{"formula": "Ca6Pt5Au", "sg": "Immm", "case": "(010) face", "xc": "ML-r²SCAN", "WF [eV]": 3.00}
{"formula": "amorphous Ge21Si6Sb73 (at.%)", "xc": "ML-r²SCAN with HSE06's shift", "remark": "a learned potential made the glass; this method failed a lab check", "estimated Tauc gap [eV]": 0.30}
{"formula": "CdZn4Se5", "sg": "R3m", "case": "Zn interstitial migration, ion charge: 2, path: the easiest", "xc": "ML-HSE06 on a learned potential's paths", "activation energy for migration [eV]": 0.72}
{"formula": "V2RhC", "sg": "P63/mmc", "xc": "ML-r²SCAN", "bulk modulus B [GPa]": 258}
{"formula": "LiAg2VO4", "sg": "P-1", "case": "(01-1) face, from the bulk band edges", "xc": "ML-r²SCAN", "ionisation energy [eV]": 5.88}
{"formula": "PbSnO3/Sr0.5Pb0.5SnO3 interface on LaScO3(001)", "xc": "an ML model of a dielectric-dependent hybrid + SOC", "remark": "this method failed a lab check", "Ec(second layer) - Ec(first layer) [eV]": 0.15}
{"formula": "MgRh2", "sg": "I41/amd", "case": "(100) face", "xc": "ML-r²SCAN", "WF [eV]": 4.33}
{"formula": "amorphous Hf47Al41Si12 oxide", "xc": "ML-r²SCAN+rVV10", "remark": "a learned potential made the glass", "density (d) [g/cc]": 6.43}
{"formula": "ScCoB4", "sg": "Pbam", "xc": "ML-r²SCAN", "room-temperature resistivity [uOhm cm]": 31.9}
{"formula": "amorphous (Al2O3)0.705(Y2O3)0.2(SiO2)0.095", "xc": "ML-r²SCAN+rVV10", "remark": "a learned potential made the glass", "density (d) [g/cc]": 3.60}
{"formula": "BaTa2O6", "sg": "C2/c", "case": "O migration by the vacancy mechanism, charge: -2, path: the easiest", "xc": "ML-HSE06 on a learned potential's paths", "activation energy for migration [eV]": 0.74}
{"formula": "CuNiC", "sg": "C2/m", "xc": "ML-HSE", "estimated E_gap [eV]": 0.00}